None of the values below was calculated or measured; each is a machine-learned estimate of what the named method would yield. Some random noise has been added.

Using ML-estimated HSE06 hybrid DFT, we find that the binding energy for neutral defects (positive = bound) for a complex of tin replacing silicon and vanadium in an interstitial position in sinoite (Si₂N₂O) is about 1.0 eV.
According to ML-estimated HSE06 hybrid DFT, the association energy (neutral pair from neutral constituents, positive means attraction) for a complex of an As dopant on a Mg site and Mn at an interstitial site in B1 magnesia equals about 4.60 eV.
In the ML-estimated HSE06 hybrid DFT description of the hafnium–tellurium complex (Hf_Si–Te_O) in zircon-type ZrSiO4, the complex binding energy (neutral defects, positive if bound) is about 1.00 eV.
Applied to the complex formed by bismuth replacing indium and platinum replacing indium in bixbyite In2O3 (Ia-3, no. 206), ML-estimated HSE06 hybrid DFT gives the complex binding energy (neutral pair from neutral constituents, positive = bound) as about 0.2 eV.
The ML-estimated HSE06 hybrid DFT prediction for the binding energy of the complex (isolated defects minus complex) for neutral defects of the phosphorus-sulfur pair (P_Se–S_Se) in zinc monoselenide (ZnSe) is 0.6 eV.
ML-estimated HSE06 hybrid DFT predicts the association energy (energy released on pairing) for neutral pair from neutral constituents for an Au interstitial paired with a Zn interstitial in sinoite (Si₂N₂O) to be 3.0 eV.
The pair binding energy (neutral charge states, negative if unbound) obtained with ML-estimated HSE06 hybrid DFT for the product of an extra Sc atom on the monolayer falling into the Mo monovacancy in 1L-MoTe<sub>2</sub> is 3.87 eV.
At the ML-estimated HSE06 hybrid DFT level, the binding energy (positive if bound) for neutral defects for a selenium dopant on a tellurium site next to a nitrogen interstitial in cadmium telluride is 0.64 eV.
For a system consisting of the O-Nb pair (O<sub>S</sub>–Nb<sub>Zn</sub>) in zinc-blende ZnS, the ML-estimated HSE06 hybrid DFT complex binding energy (isolated defects minus complex) for neutral pair from neutral constituents is 1.28 eV.
In the ML-estimated HSE06 hybrid DFT description of the Bi-Sc pair (Bi(N)–Sc(i)) in gallium(III) nitride, the binding energy for neutral defects (> 0 is attractive) is about 0.3 eV.
Result for C(O)–Cu(i) in m-hafnium(IV) oxide, ML-estimated HSE06 hybrid DFT level, binding energy (positive if they attract) (between neutral defects): 4.3 eV.
For the Mo interstitial paired with the Cl interstitial in zircon-type ZrSiO4, the binding energy (energy released on pairing) for neutral pair from neutral constituents at the ML-estimated HSE06 hybrid DFT level of theory is 5.66 eV.
What does ML-estimated HSE06 hybrid DFT give for the complex binding energy (neutral pair from neutral constituents, energy cost of separating the pair) of Cu on In's site next to interstitial Pd in bixbyite In2O3 (Ia-3)? about 2.89 eV.
Estimated binding energy for neutral pair from neutral constituents (positive if bound) for an interstitial Al atom adjacent to C at the S position in zinc-blende ZnS (ML-estimated HSE06 hybrid DFT): about 5.9 eV.
